compound; symmetry; case; theory; remark; result
La₂YGaCuSiPt₂; No. 63; -; ML-r2SCAN meta-GGA; -; shear modulus of elasticity 31.6 GPa
amorphous B₀.₇Nb₀.₃O₁.₈₅/1L tungsten disulfide insulator-semiconductor interface; -; -; ML-r2SCAN with hybrid band edges; "a learned potential made the glass; this method failed a lab check"; CBO (B₀.₇Nb₀.₃O₁.₈₅ − WS₂) 0.68 eV
Zr₁₆AsO₃₁; No. 1; -; ML-r2SCAN meta-GGA; -; ε_s 25.0
Au₄Ni₄Mg; No. 139; (103) facet; ML-r2SCAN meta-GGA; -; work function Φ 4.55 eV